Estimates for ideal, clean interfaces

With surrogate r2SCAN+rVV10, we obtain for a film of cubic AgI(110) on tetragonal HgCdTe$_2$(100) [zincblende (110)] a work of separation of 0.56 J/m². With surrogate r2SCAN+rVV10, we obtain for Cmcm TlI(010) on P63mc AlN(0001)A a work of separation of 1.02 J/m². With surrogate r2SCAN+rVV10, we obtain for a film of monoclinic Ga$_2$Se$_3$(010) on rhombohedral SrCN$_2$(01$\bar{1}$2) a work of separation of 0.89 J/m². Calculations on Sb(0001) on TiAl-ended Ti3AlC(001) (antiperovskite structure) with surrogate r2SCAN+rVV10 (remark: this method has passed no lab check, and failed one on pairs that react) yield a work of separation of 1.27 J/m². Calculations on a film of tetragonal SrGa$_4$(101) on tetragonal Ag$_2$BaGeS$_4$(110) with surrogate r2SCAN+rVV10 (remark: this method failed a lab check: work of separation) yield a work of separation of 1.54 J/m². With surrogate r2SCAN+rVV10, we obtain for Pm-3m HfIr3(100) on R-3 BaSnF6(01-12) (remark: this method failed a lab check: work of separation) a work of separation of 1.84 J/m². Calculations on a film of hexagonal Ta$_4$AlC$_3$(0001) on hexagonal Nb$_2$AlC(0001) with surrogate r2SCAN+rVV10 yield a work of separation of 6.04 J/m². Calculations on a film of hexagonal PdTe(10$\bar{1}$0) on hexagonal K$_3$P(10$\bar{1}$0) with surrogate r2SCAN+rVV10 (remark: this method failed a lab check: work of separation) yield a work of separation of 0.81 J/m². With surrogate r2SCAN+rVV10, we obtain for the interface between Mg(0001) and Al$_2$SiO$_5$(001) (remark: this method failed a lab check: a work of adhesion's change between two substrates) a work of separation of 0.77 J/m². With surrogate r2SCAN+rVV10, we obtain for a film of cubic V$_3$Sb(100) on tetragonal Ti$_5$Si$_4$(001) a work of separation of 4.68 J/m². With surrogate r2SCAN+rVV10, we obtain for a film of trigonal HfTe$_2$(0001) on monoclinic Ti$_8$Se$_3$(001) a work of separation of 1.18 J/m². With surrogate r2SCAN+rVV10, we obtain for a film of cubic PdGa(110) on hexagonal Nb$_3$S$_4$(10$\bar{1}$0) a work of separation of 1.68 J/m². With surrogate r2SCAN+rVV10, we obtain for P213 PtAl(110) on P63/mmc Os(0001) a work of separation of 3.76 J/m². Calculations on a film of tetragonal WB(112) on cubic HoTe(100) with surrogate r2SCAN+rVV10 yield a work of separation of 2.16 J/m². With surrogate r2SCAN+rVV10, we obtain for a film of tetragonal La$_2$BiO$_2$(103) on hexagonal SrP(10$\bar{1}$0) (remark: this method failed a lab check: work of separation) a work of separation of 1.06 J/m². With surrogate r2SCAN+rVV10, we obtain for a film of cubic ZrC(100) on cubic LaSb(100) a work of separation of 1.59 J/m². With surrogate r2SCAN+rVV10, we obtain for Fm-3m Co2MnGa(110) on R-3m RbHoS2(10-14) (remark: this method failed a lab check: work of separation) a work of separation of 1.21 J/m². Calculations on Cmcm Pd3Te2(110) on P-62m TaN(10-10) with surrogate r2SCAN+rVV10 yield a work of separation of 2.96 J/m². Calculations on a film of tetragonal WSi$_2$(110) on cubic GaSb(111)B with surrogate r2SCAN+rVV10 (remark: this method failed a lab check: work of separation) yield a work of separation of 2.01 J/m². Calculations on a film of cubic RbGeI$_3$(100) on tetragonal Ba$_2$CaWO$_6$(110) with surrogate r2SCAN+rVV10 yield a work of separation of 0.87 J/m². With surrogate r2SCAN+rVV10, we obtain for a film of orthorhombic CoB(210) on hexagonal Ru(10$\bar{1}$0) a work of separation of 4.66 J/m². Calculations on Ibam Ba2ZnSb2(010) on I-42d SiO2(001) with surrogate r2SCAN+rVV10 yield a work of separation of 2.08 J/m². With surrogate r2SCAN+rVV10, we obtain for Pm-3n Nb3Pt(110) on P63/mmc InSe(0001) (remark: this method failed a lab check: work of separation) a work of separation of 2.2 J/m². Calculations on a film of cubic SrMg(100) on tetragonal CsAgO(110) with surrogate r2SCAN+rVV10 (remark: this method failed a lab check: work of separation) yield a work of separation of 0.88 J/m².